formula; symmetry; case; theory; remark; result
Sn3S2Po; Immm; -; ML-r2SCAN+rVV10; -; bulk modulus B0 51.1 GPa
monolayer HfS2 in contact with ZrN(100); -; -; ML-r2SCAN+rVV10 with HSE06 band edges; this method failed a lab check; electron Schottky barrier 0.22 eV
Ge4 Zn3 Zr2; No. 64; -; ML-r2SCAN; -; Drude plasma energy ħΩ_p 3.36 eV
fcc Co; -; dilute-limit Si incorporation; ML-r2SCAN; -; solution enthalpy referenced to the pure solute element -1.11 eV
Zr3VIn2Te12; F-43m; -; ML-r2SCAN; -; bulk resistivity at room temperature 174 μΩ·cm
Ca3 Cu3 Li3 S4 Sn3 Te8; No. 82; temperature: 300; ML-r2SCAN+rVV10; -; direction-averaged phonon thermal conductivity of the isotopically pure crystal at 300 K from the Boltzmann transport equation with r2SCAN 0.71 W/m-K
CuMg11Ni12O24; C2/m; (101) surface, from the bulk band edges; ML-r2SCAN+U; -; ionization potential 4.20 eV
Sc7Ta2Pd11; P4/mmm; -; ML-r2SCAN+rVV10; -; bulk modulus B0 146 GPa
Pt1 Re1 Y2 Zn3; No. 194; -; ML-HSE06; -; estimated VBM–CBM gap 0.00 eV
P64 Ru15 Ti1; No. 5; -; ML-r2SCAN; -; estimated VBM–CBM gap 0.30 eV
As2 S2 Te1 (110) surface; No. 36; -; ML-r2SCAN+rVV10; -; specific surface energy 0.25 J/m²
Ag1 O8 P2 Pu1; No. 2; -; ML-HSE06; -; estimated VBM–CBM gap 1.70 eV
In2 La1 Pt3; No. 191; neutral Pt vacancy, in the platinum-rich limit; ML-r2SCAN; -; energy of formation 1.38 eV
CaAgCdO3; P-1; (011) surface, from the bulk band edges; ML-HSE06; -; ionization potential 5.13 eV
B2 Ge1 Tb5; No. 63; -; ML-r2SCAN; -; shear modulus 41.0 GPa
Nd1 Os2 Si2; No. 139; -; ML-r2SCAN; -; bulk modulus B0 163 GPa
S3 Se27 Sn10 Tm12; No. 65; -; ML-r2SCAN; -; shear modulus 27.6 GPa
K2 S4 U1 (114) surface; No. 139; -; ML-r2SCAN; -; DFT-r2SCAN NH3 adsorption energy -0.74 eV
Fe1 O6 Sb2 Sn2; No. 12; -; ML-r2SCAN+U+rVV10; without LO-TO splitting; ω_max(Γ) 636 cm-1
K(110) on SiO2(001) (α-cristobalite structure); -; -; ML-r2SCAN+rVV10; this method failed a lab check; work of interfacial separation per unit area 1.56 J/m²
Ni2 O5 Si1; No. 70; 300 K; ML-r2SCAN+U; -; lattice contribution to thermal conductivity in the isotopically pure limit 13.2 W/m-K
Cd1 Mg4 Te8 Zn3; No. 4; -; ML-r2SCANh; -; static εr 8.4
Nb3 Pa1 Ti4 (111) surface; No. 229; -; ML-r2SCAN; -; specific surface energy 1.92 J/m²
Cs3Rb4B8Au; Cm; -; ML-HSE06; -; estimated VBM–CBM gap 1.62 eV